These notes report only estimates from a machine-learned model of what the named methods would give, not calculations or measurements. Some random noise has been added.

In the case of a pair of adjacent defects in Si comprising an extra Cl atom between lattice sites and Ge at a site normally held by Si, the binding energy (cost of moving the two defects far apart, all species neutral) from ML-HSE06 is about 0.3 eV.
Next is the vanadium interstitial at the interface of TiN on Ge(110) (remark: an idealized interface), where ML-r2SCAN puts the solute segregation energy (energy with the dopant at its preferred interface site less that with it in the semiconductor) at -3.5 eV.
Using ML-HSE06, we find that the pair binding energy (neutral charge states, negative if unbound) for a complex of Y on the Si sublattice and the Pd-on-Si substitution at nearest-neighbour separation in SiGe, ordered as zinc blende (the real alloy is random) is 0.6 eV.
The entry for P substituting for Ge at the interface between CaSi (CrB type) and Ge(110) (remark: an idealized interface) records the ML-r2SCAN segregation energy (best interface site versus semiconductor bulk, negative values favour pile-up) as -1.13 eV.
If ML-r2SCAN+rVV10 is used for the In(101)/MoSi-ended A15-type Mo3Si(001) boundary decorated with H impurities at 6.7e14 cm⁻² (remark: this method has passed no lab check, and failed one on pairs that react), the resulting relaxed separation work is about 1.2 J/m².
For the total binding energy (energy released on assembling the neutral cluster from isolated neutral defects) for the BeSbV complex in silicon, the ML-HSE06 value is 3.4 eV.
ML-HSE06 predicts the interstitial trapping energy for the complex formed when B at an interstitial site joins the P2V cluster in Si (Fd-3m) (remark: all defects neutral) to be about 5.99 eV.
ML-HSE06 neutral-pair binding energy (positive when the pair is more stable than its separate neutral parts) for a defect pair in SiGe (F-43m) with an extra Sc atom between lattice sites next to Cu at an interstitial site: about 0.95 eV.
Modelling the IrGe/Si(111) interface with the C interstitial (remark: an idealized interface) with ML-r2SCAN, one finds that the interfacial segregation energy (energy at the preferred interface site, taking the semiconductor interior as zero) is -1.8 eV.
Next is substitutional As in the interfacial region of Ga/SiGe(001) (remark: an idealized interface), where ML-r2SCAN puts the segregation energy (final minus initial energy as the dopant leaves the semiconductor interior for the best interface site) at -1.4 eV.
The predicted binding energy of the added interstitial for the vacancy-dopant cluster SnV in germanium with Pd at an interstitial site attached (remark: all defects neutral), using ML-HSE06, is 2.7 eV.
Note that the ML-HSE06 defect-pair binding energy (all species neutral, positive for attraction) for an interstitial C atom directly beside Sb at a site normally held by Si in SiGe, ordered as zinc blende (the real alloy is random) is 1.00 eV.
ML-r2SCAN relaxed separation energy per unit area for the Cr(110)/TiB(101) (FeB structure) interface with 2.9 atoms/nm² of N (remark: not checked against measurements): 3.6 J/m².
ML-r2SCAN predicts the relaxed work of separation (impurity left on the energetically preferred surface) for corundum-type In2O3(0001) coated with Pt(001), with S at a coverage of 0.95 ML at the boundary (remark: not checked against measurements) to be 0.2 J/m².
